Estimates only: a machine-learned model predicted what each named method would give, and no value below is a calculation or measurement. Some random noise has been added.

Note on a F interstitial defect neighboring substitutional Cr in diamond-cubic germanium: binding energy of the complex for neutral pair from neutral constituents (positive means attraction) with ML-predicted HSE is 1.5 eV.
Evaluating the binding energy for neutral defects (isolated defects minus complex) for F on Si's site next to Se on Si's site in zinc-blende SiGe (F-43m, an ordered alloy) with ML-predicted HSE gives 1.7 eV.
In the case of scandium at an interstitial site bound to a cluster of one In substituted next to a vacancy in diamond cubic elemental silicon (remark: all defects neutral), the binding energy of the added interstitial from ML-predicted HSE is 2.4 eV.
Turning to Cd on Ge's site next to interstitial N in diamond-cubic Ge (Fd-3m), the ML-predicted HSE binding energy E<sub>b</sub> for neutral defects (positive if bound) amounts to about 1.1 eV.
Note that the ML-predicted HSE neutral-interstitial binding energy for the defect in diamond cubic elemental silicon (Fd3̄m, no. 227) made by adding an interstitial copper atom to a cluster of four N substituted next to a vacancy is 0.71 eV.
Checked the ML-predicted HSE interstitial binding energy (relative to the existing neutral cluster and a distant neutral interstitial, positive if bound) for gold at an interstitial site added to a vacancy whose nearest neighbours include two Ga in diamond cubic Si (Fd-3m) and got 4.9 eV.
As for Mn on Si's site next to interstitial Zn in diamond cubic Si (Fd-3m), the binding energy E_b (neutral defects, positive if bound) with ML-predicted HSE comes out at about 2.21 eV.
For the iron-chlorine pair (Fe_i–Cl_i) in diamond cubic silicon, the ML-predicted HSE binding energy E_b (neutral defects, energy released on pairing) is about 0.15 eV.
The table lists the ML-predicted HSE binding energy of the complex (positive if bound) for neutral defects for the Pt–Sc complex (Pt_Si–Sc_Ge) in zinc-blende Si0.5Ge0.5 (ordered alloy) as 1.84 eV.
For a palladium-for-germanium substitution adjacent to a tantalum interstitial defect in zinc-blende Si$_{0.5}$Ge$_{0.5}$ (F$\bar{4}$3m, no. 216, ordered alloy phase), we find the ML-predicted HSE binding energy (positive if they attract) (between neutral defects) to be 2.24 eV.
For substitutional Ni complexed with substitutional Ba (Ni_Si–Ba_Si) in diamond cubic Si (Fd-3m), the ML-predicted HSE pairing energy (positive if bound) for neutral pair from neutral constituents is 1.9 eV.
System: a vacancy with one Mg and one Sb on neighbouring lattice sites in diamond-cubic Ge; functional: ML-predicted HSE; total binding energy (energy released on assembling the neutral cluster from isolated neutral defects): 3.1 eV.
Next is the defect in elemental silicon (Si) made by adding one hydrogen atom in an interstitial position to a monovacancy with one Be substituted in its first shell (remark: all defects neutral), where ML-predicted HSE puts the interstitial-to-cluster binding energy at 2.3 eV.
For Be on Si's site next to Zr on Si's site in diamond cubic Si (Fd-3m), the ML-predicted HSE pair binding energy (neutral defects, > 0 is attractive) is 1.56 eV.
